Estimated by a model fitted to DFT

With ML-r2SCAN+rVV10, we obtain for the antimony trisulfide (100)/La3TaO7 (001) interface a work of interfacial separation of 0.6 J m⁻².

Calculations on the scandium monogermanide (111)/TmTl (111) interface with ML-r2SCAN+rVV10 yield a work of interfacial separation of 1.86 J m⁻².

With ML-r2SCAN+rVV10, we obtain for the MnIr (110)/copper tantalum selenide (110) interface (remark: this method failed a lab check: work of separation) a work of interfacial separation of 1.87 J m⁻².

Calculations on Pm-3m SrTl(110) on Fm-3m LaH2(111) with ML-r2SCAN+rVV10 yield a work of interfacial separation of 1.04 J m⁻².

With ML-r2SCAN+rVV10, we obtain for P-421c Pd4S(100) on Cmcm Y3Ge4(001) a work of interfacial separation of 3.59 J m⁻².

With ML-r2SCAN+rVV10, we obtain for the TmAu (110)/copper (110) interface a work of interfacial separation of 3.03 J m⁻².

Calculations on the barium hexafluorotitanate (10-10)/cubic carbon (100) interface with ML-r2SCAN+rVV10 yield a work of interfacial separation of 0.38 J m⁻².

With ML-r2SCAN+rVV10, we obtain for the RbSmO2 (10-11)/lanthanum fluoride selenide (10-12) interface a work of interfacial separation of 0.83 J m⁻².

Calculations on the Ti2GaC (10-10)/lead telluride (100) interface with ML-r2SCAN+rVV10 (remark: this method failed a lab check: work of separation) yield a work of interfacial separation of 1.28 J m⁻².

With ML-r2SCAN+rVV10, we obtain for the LaCd (100)/indium (001) interface a work of interfacial separation of 2.08 J m⁻².

With ML-r2SCAN+rVV10, we obtain for the terbium arsenide (100)/calcium magnesium nitride (0001) interface (remark: this method failed a lab check: work of separation) a work of interfacial separation of 0.86 J m⁻².

With ML-r2SCAN+rVV10, we obtain for the tantalum diboride (10-12)/silver gallium selenide (101) interface (remark: this method failed a lab check: work of separation) a work of interfacial separation of 2.42 J m⁻².

With ML-r2SCAN+rVV10, we obtain for I4/mcm TlInSe2(100) on Pnma YF3(101) a work of interfacial separation of 0.36 J m⁻².

Calculations on the beryllium fluoride (10-11)/aluminum carbide (0001) interface with ML-r2SCAN+rVV10 yield a work of interfacial separation of 0.64 J m⁻².

Calculations on the trinickel silicide (110)/rubidium hexachlorostannate (110) interface with ML-r2SCAN+rVV10 (remark: this method failed a lab check: work of separation) yield a work of interfacial separation of 1.26 J m⁻².

Calculations on P63/m Nb3Te4(10-10) on Pnma SrTa2O6(100) with ML-r2SCAN+rVV10 (remark: this method failed a lab check: work of separation) yield a work of interfacial separation of 1.21 J m⁻².